{"compound": "trigonal B2TeF6", "space_group": "P3_1, No. 144", "system": "calculated at 300 K", "method": "ML-r²SCAN", "monoisotopic lattice thermal conductivity [W/(m·K)]": 0.83}
{"compound": "tetragonal MgSnAs2 (magnesium tin arsenide)", "space_group": "I-42d, No. 122", "system": "temperature: 300", "method": "ML-r²SCAN", "isotropic average of the lattice thermal conductivity tensor at 300 K without isotopic disorder (phonon Boltzmann equation, r2SCAN meta-GGA) [W/(m·K)]": 14.1}
{"compound": "monoclinic Na4GaIn2Si3O12Cl", "space_group": "Cc, No. 9", "method": "ML-r²SCAN", "isotropic average of the lattice thermal conductivity tensor at 300 K without isotopic disorder (phonon Boltzmann equation, r2SCAN meta-GGA) [W/(m·K)]": 2.69}
{"compound": "K6MgI8", "space_group": "Fm-3m", "system": "at 300 K", "method": "ML-r²SCAN+rVV10", "monoisotopic lattice thermal conductivity [W/(m·K)]": 0.57}
{"compound": "Ba2LaLi5Te6", "space_group": "C2/m", "method": "ML-r²SCAN+rVV10", "isotropic average of the lattice thermal conductivity tensor at 300 K without isotopic disorder (phonon Boltzmann equation, r2SCAN meta-GGA) [W/(m·K)]": 1.92}
{"compound": "monoclinic AgMg2ScS4 (silver magnesium scandium sulfide)", "space_group": "P2/m, No. 10", "system": "calculated at 300 K", "method": "ML-r²SCAN", "monoisotopic lattice thermal conductivity [W/(m·K)]": 1.85}
{"compound": "monoclinic MnZn4Cr2Hg2O14", "space_group": "C2/c, No. 15", "system": "calculated at 300 K", "method": "ML-r²SCAN+U", "monoisotopic lattice thermal conductivity [W/(m·K)]": 1.98}
{"compound": "Na3BiSe3", "space_group": "P213", "system": "at 300 K", "method": "ML-r²SCAN+rVV10", "monoisotopic lattice thermal conductivity [W/(m·K)]": 0.58}
{"compound": "monoclinic Ba3YPtRuO9", "space_group": "C2/m, No. 12", "system": "calculated at 300 K", "method": "ML-r²SCAN", "monoisotopic lattice thermal conductivity [W/(m·K)]": 1.92}
{"compound": "rhombohedral ThW6S8 (thorium tungsten sulfide)", "space_group": "R-3, No. 148", "system": "temperature: 300", "method": "ML-r²SCAN", "isotropic average of the lattice thermal conductivity tensor at 300 K without isotopic disorder (phonon Boltzmann equation, r2SCAN meta-GGA) [W/(m·K)]": 4.1}
{"compound": "rhombohedral Zn3InYO6 (zinc indium yttrium oxide)", "space_group": "R3c, No. 161", "system": "calculated at 300 K", "method": "ML-r²SCAN", "monoisotopic lattice thermal conductivity [W/(m·K)]": 13.8}
{"compound": "tetragonal SrZn2MoN4 (strontium zinc molybdenum nitride)", "space_group": "I-42m, No. 121", "system": "calculated at 300 K", "method": "ML-r²SCAN", "monoisotopic lattice thermal conductivity [W/(m·K)]": 6.5}
{"compound": "monoclinic KLiScCrCo2O8", "space_group": "P2_1/c, No. 14", "system": "calculated at 300 K", "method": "ML-r²SCAN+U", "monoisotopic lattice thermal conductivity [W/(m·K)]": 7.3}
{"compound": "tetragonal TmOI", "space_group": "P4/nmm, No. 129", "system": "temperature: 300", "method": "ML-r²SCAN+rVV10", "isotropic average of the lattice thermal conductivity tensor at 300 K without isotopic disorder (phonon Boltzmann equation, r2SCAN meta-GGA) [W/(m·K)]": 6.0}
{"compound": "monoclinic Cs3BaY2Sn2As", "space_group": "Cc, No. 9", "system": "calculated at 300 K", "method": "ML-r²SCAN+rVV10", "monoisotopic lattice thermal conductivity [W/(m·K)]": 0.54}
{"compound": "monoclinic BeZrGe2O7", "space_group": "P2_1/c, No. 14", "system": "calculated at 300 K", "method": "ML-r²SCAN", "monoisotopic lattice thermal conductivity [W/(m·K)]": 7.6}
{"compound": "rhombohedral LaNdAl2O6 (lanthanum neodymium aluminum oxide)", "space_group": "R32, No. 155", "system": "temperature: 300", "method": "ML-r²SCAN", "isotropic average of the lattice thermal conductivity tensor at 300 K without isotopic disorder (phonon Boltzmann equation, r2SCAN meta-GGA) [W/(m·K)]": 7.2}
{"compound": "LiZn2InS4", "space_group": "I-42m", "method": "ML-r²SCAN+rVV10", "isotropic average of the lattice thermal conductivity tensor at 300 K without isotopic disorder (phonon Boltzmann equation, r2SCAN meta-GGA) [W/(m·K)]": 13.4}
{"compound": "TlAl4Sb5", "space_group": "I-4", "system": "temperature: 300", "method": "ML-r²SCAN", "isotropic average of the lattice thermal conductivity tensor at 300 K without isotopic disorder (phonon Boltzmann equation, r2SCAN meta-GGA) [W/(m·K)]": 9.4}
{"compound": "orthorhombic Sn2O3 (tin oxide)", "space_group": "Iba2, No. 45", "system": "calculated at 300 K", "method": "ML-r²SCAN+U", "monoisotopic lattice thermal conductivity [W/(m·K)]": 11.7}
{"compound": "tetragonal Li2BaGa2O2N2", "space_group": "P4_2/m, No. 84", "system": "calculated at 300 K", "method": "ML-r²SCAN", "monoisotopic lattice thermal conductivity [W/(m·K)]": 5.5}
{"compound": "orthorhombic Y2Zr6Sc8CO29", "space_group": "Cmc2_1, No. 36", "system": "calculated at 300 K", "method": "ML-r²SCAN", "monoisotopic lattice thermal conductivity [W/(m·K)]": 2.32}
{"compound": "tetragonal CaCdGe2P4", "space_group": "I-4, No. 82", "method": "ML-r²SCAN", "isotropic average of the lattice thermal conductivity tensor at 300 K without isotopic disorder (phonon Boltzmann equation, r2SCAN meta-GGA) [W/(m·K)]": 2.35}
{"compound": "rhombohedral Gd4Hf2H6C9N12", "space_group": "R-3c, No. 167", "system": "calculated at 300 K", "method": "ML-r²SCAN", "monoisotopic lattice thermal conductivity [W/(m·K)]": 1.54}
{"compound": "Ac2NI2Cl", "space_group": "Ibam", "system": "at 300 K", "method": "ML-r²SCAN+rVV10", "monoisotopic lattice thermal conductivity [W/(m·K)]": 1.60}
{"compound": "monoclinic Na3Ta3Au6Se4S8", "space_group": "Pc, No. 7", "system": "calculated at 300 K", "method": "ML-r²SCAN", "monoisotopic lattice thermal conductivity [W/(m·K)]": 0.46}
{"compound": "HfMnSiPtO8", "space_group": "R3", "system": "temperature: 300", "method": "ML-r²SCAN", "isotropic average of the lattice thermal conductivity tensor at 300 K without isotopic disorder (phonon Boltzmann equation, r2SCAN meta-GGA) [W/(m·K)]": 12.3}
{"compound": "cubic Cs3AsTe3", "space_group": "P2_13, No. 198", "method": "ML-r²SCAN+rVV10", "isotropic average of the lattice thermal conductivity tensor at 300 K without isotopic disorder (phonon Boltzmann equation, r2SCAN meta-GGA) [W/(m·K)]": 0.240}
{"compound": "triclinic AgTiO3 (silver titanium oxide)", "space_group": "P-1, No. 2", "system": "calculated at 300 K", "method": "ML-r²SCAN", "monoisotopic lattice thermal conductivity [W/(m·K)]": 5.0}
{"compound": "Sc5GeRhS10", "space_group": "C2/m", "system": "at 300 K", "method": "ML-r²SCAN+rVV10", "monoisotopic lattice thermal conductivity [W/(m·K)]": 1.73}
{"compound": "Cs3Ag3Bi2", "space_group": "C2/m", "system": "temperature: 300", "method": "ML-r²SCAN", "isotropic average of the lattice thermal conductivity tensor at 300 K without isotopic disorder (phonon Boltzmann equation, r2SCAN meta-GGA) [W/(m·K)]": 0.322}
{"compound": "Zn4Co2P2SeS3", "space_group": "Imm2", "system": "temperature: 300", "method": "ML-r²SCAN+rVV10", "isotropic average of the lattice thermal conductivity tensor at 300 K without isotopic disorder (phonon Boltzmann equation, r2SCAN meta-GGA) [W/(m·K)]": 20.8}